Machine-learning estimates, not calculations

ML-estimated HSE06 run on cubic In2O3, one Cl atom in an interstitial position immediately neighbouring one C atom in place of a host O atom finished: stabilization energy of the pair in C_O(+2) + Cl_i(+1) + 2 e⁻ → C_O–Cl_i(+1) = 0.73 eV
estimated HSE06 run on baddeleyite (ZrO2), single Mg atom replacing Zr directly beside Ga substituting for O finished: binding energy of the pair in charge state -4 = -0.59 eV
ML-predicted HSE06 run on germanium, complex of an extra O atom between lattice sites and interstitial N at nearest-neighbour separation finished: binding energy (positive if they attract) (N_i(-1) + O_i(0) → N_i–O_i(-1)) = 0.93 eV
surrogate HSE06 run on wurtzite GaN in P63mc, substitutional P on the Ga sublattice beside a C_N substitution finished: complex binding energy for total charge +1 = 1.74 eV
estimated HSE06 run on SiGe, ordered as zinc blende (the real alloy is random), vacancy on the silicon site beside substitutional indium on the silicon sublattice finished: association energy for In_Si(-1) + v_Si(-1) → In_Si–v_Si(-2) = 0.05 eV
estimated HSE06 run on diamond, complex of a hydrogen atom at an interstitial site and a sodium interstitial finished: binding energy of the complex formed via H_i(0) + Na_i(+1) → H_i–Na_i(+1) = 0.48 eV
estimated HSE06 run on 4H-SiC in P63mc, single Pd atom replacing Si directly beside P occupying one C site finished: complex binding energy, P_C(+1) + Pd_Si(-2) → P_C–Pd_Si(-1) = 1.48 eV
estimated HSE06 run on rutile TiO2, W at a site normally held by Ti adjacent to a single As atom replacing O finished: stabilization energy of the pair in As_O(-1) + W_Ti(+1) → As_O–W_Ti(0) = 0.51 eV
ML-HSE06 run on α-Al2O3 in R-3c, Hf on Al's site next to Sn on Al's site finished: energy released by the reaction Hf_Al(-1) + Sn_Al(-1) → Hf_Al–Sn_Al(-2) = 1.22 eV
surrogate HSE06 run on antiferrodistortive SrTiO3, complex of a C_O substitution and Cl at an O site finished: pair binding energy for a Fermi level at the host's own trapped hole's level = -0.05 eV
estimated HSE06 run on wurtzite AlN in P63mc, Cr atom at an interstitial site beside a Mg_Al substitution finished: reaction energy gain for Mg_Al(0) + Cr_i(+2) → Mg_Al–Cr_i(+2) = 1.73 eV
ML-predicted HSE06 run on polar orthorhombic HfO2 in Pca21, nearest-neighbour configuration of Al at a site normally held by Hf and one O atom in an interstitial position finished: neutral binding energy = 1.07 eV
surrogate HSE06 run on hexagonal La2O3 in P-3m1, W replacing a La atom next to interstitial O finished: E_B (neutral) = 3.8 eV
ML-predicted HSE06 run on zinc-blende InP in F-43m, B_In substitutional defect and Zn at a site normally held by In side by side finished: binding energy (attraction positive) for B_In(0) + Zn_In(-1) → B_In–Zn_In(-1) = -0.05 eV
estimated HSE06 run on beta-Ga2O3, B atom occupying a Ga site beside a B_Ga substitution finished: binding energy of the +2 complex = 0.35 eV
ML-HSE06 run on B3 AlAs, nearest-neighbour pair of Na on the Al sublattice and the N_i defect finished: binding energy (positive if they attract) (Na_Al(0) + N_i(+1) → Na_Al–N_i(+1)) = 0.89 eV
estimated HSE06 run on Si2N2O in Cmc21, C substituting for N paired with one Ga atom in place of a host Si atom at nearest-neighbour distance finished: complex binding energy, C_N(0) + Ga_Si(-1) → C_N–Ga_Si(-1) = -0.05 eV
estimated HSE06 run on zinc-blende GaAs in F-43m, single As vacancy paired with W on the Ga sublattice at nearest-neighbour distance finished: binding energy with the Fermi level at the valence band's top = 0.2 eV
ML-estimated HSE06 run on wurtzite ZnO, Al on Zn's site next to Zr on Zn's site finished: binding energy (positive if they attract) (Al_Zn(+1) + Zr_Zn(+2) → Al_Zn–Zr_Zn(+3)) = -0.87 eV
ML-estimated HSE06 run on β-Si3N4, nearest-neighbour pair of an extra O atom between lattice sites and the Be_Si substitutional defect finished: binding energy of the pair in charge state +1 = 1.83 eV
estimated HSE06 run on crystalline InGaZnO4, with Ga and Zn ordered in rows, scandium on the zinc site next to a N_i interstitial finished: energy lowering upon pairing, Sc_Zn(+1) + N_i(+2) → Sc_Zn–N_i(+3) = -0.92 eV
ML-predicted HSE06 run on diamond cubic Si in Fd-3m, nearest-neighbor pair of a Li_i interstitial and a Cr atom at an interstitial site finished: binding energy with pair and constituents neutral = 0.34 eV
ML-predicted HSE06 run on B1 MgO, Li_Mg-N_O pair finished: association energy for Li_Mg(-1) + N_O(+3) → Li_Mg–N_O(+2) = 2.45 eV
estimated HSE06 run on zinc-blende BAs, complex of a Cd_B substitution and a Be_i interstitial finished: complex binding energy for total charge +1 = 0.44 eV